Throughout this document, values are a machine-learned model's estimates of what the named functional would produce, not calculations or measurements. Some random noise has been added.

Method: ML-estimated r²SCAN; property: impurity-modified work of separation; structure: the Al(111)-on-fluorite-structured SrF2(110) interface carrying nitrogen at an areal density of 12.8 nm^-2 (remark: not checked against measurements); value: 0.4 J m⁻².
Here the impurity-modified work of separation for Pb(111) in contact with Hf-terminated aluminium diboride-structured HfB2(0001) across an interface containing hydrogen at a coverage of 1.43 ML (remark: this method has passed no lab check, and failed one on pairs that react) is given by ML-estimated r2SCAN+rVV10 as about 0.8 J m⁻².
The ML-estimated r2SCAN+rVV10 number for the work of adhesion (energy per area to part the interface into relaxed surfaces, leaving the impurity where the energy is lower) of the interface between Sn(100) and rutile-structured SnO2(101) containing chromium at 6.4 atoms per nm² (remark: this method failed a lab check: a work of adhesion's change between two substrates) is 0.8 J m⁻².
With ML-estimated r2SCAN+rVV10, the work of separation after relaxation for the interface between Fe(110) and rock salt-structured HfC(001) containing 4.0e14 atoms/cm² of titanium (remark: this method has passed no lab check, and failed one on pairs that react) is 3.0 J m⁻².
With ML-estimated r2SCAN+rVV10, the relaxed separation energy per unit area for Ti(0001)/fluorite-structured CaF2(111) with fluorine at an areal density of 5.6 nm^-2 between film and substrate (remark: this method failed a lab check: a work of adhesion's change between two substrates) is 0.70 J m⁻².
Evaluating the work of adhesion (energy per area to part the interface into relaxed surfaces, leaving the impurity where the energy is lower) for NiAl(110) in contact with β-YF3-structured YF3(010) across an interface containing 9.6e14 atoms/cm² of chromium (remark: not checked against measurements) with ML-estimated r²SCAN gives 0.6 J m⁻².
